Read every value below as a machine-learned estimate of what the stated method would give, not as a calculation or measurement. Some random noise has been added.

[estimated HSE06] The neutral-pair binding energy for Hf substituting for Ge adjacent to interstitial Pd in Ge (Fd-3m) is 1.1 eV.
The estimated HSE06 defect-pair binding energy for an extra W atom between lattice sites with the Br-on-Si substitution as its nearest neighbour in SiGe, ordered as zinc blende (the real alloy is random) (remark: all defects neutral) is about 1.7 eV.
Question: For a single Zr interstitial where NiSi2 meets SiGe(110) (remark: an idealized interface), what is the interfacial segregation energy (energy at the preferred interface site, taking the semiconductor interior as zero) in estimated r2SCAN? Answer: -2.3 eV.
The predicted pairwise binding energy for an extra Ta atom between lattice sites in the first coordination shell of Ba substituting for Si in SiGe (remark: all defects neutral), using estimated HSE06, is 2.41 eV.
The value we adopt for the estimated HSE06 pair binding energy (neutral charge states, negative if unbound) of the first-neighbour pair formed by Ba substituting for B and an interstitial C atom in BAs is about 1.0 eV.
For a system consisting of Ge (Fd-3m) with the Na interstitial sitting right next to substitutional In (remark: all defects neutral), the estimated HSE06 defect-defect binding energy is 1.3 eV.
We consider a pair of adjacent defects in SiGe, ordered as zinc blende (the real alloy is random) comprising substitutional Mg on the Ge site and the Au interstitial, for which the estimated HSE06 neutral-pair binding energy is 2.8 eV.
Modelling the nearest-neighbour pair of In on the Si sublattice and substitutional Ti in silicon (remark: all defects neutral) with estimated HSE06, one finds that the pair binding energy is -0.07 eV.
This section concerns Sb on the Si sublattice at the buried interface of V3Pt (relaxed from COD 1538794)-covered Si(111) (remark: an idealized interface), whose segregation energy per atom (most stable interface position minus a position inside the semiconductor) in estimated r2SCAN is -0.9 eV.
Within the estimated HSE06 approximation, the neutral-state binding energy for the first-neighbour pair formed by the Pd interstitial and interstitial Pd in SiGe, ordered as zinc blende (the real alloy is random) takes the value about 0.89 eV.
According to estimated r2SCAN, the relaxed film-substrate work of separation for Pd(001) on baddeleyite-type HfO2(111) with 1.0e15 atoms/cm² of P between them (remark: not checked against measurements) equals 0.4 J/m2.
System: the Os/SiGe(001) heterointerface hosting Mo at an interstitial site (remark: an idealized interface); functional: estimated r2SCAN; interface segregation energy (lowest-energy interface site minus semiconductor bulk site): -2.7 eV.
